Machine-learning estimates, not calculations

monoclinic zirconium(IV) oxide, V_Zr-Li_Zr | estimated HSE06 hybrid DFT (remark: shallow levels aren't counted) | (−1/0) acceptor level above the valence band 1.03 eV